Machine-learning estimates, not calculations

Formula  Functional  Ideal work of separation [J/m^2]
body-centered cubic W(100) deposited on Nb₃Te(110)  ML-r²SCAN+rVV10  6.1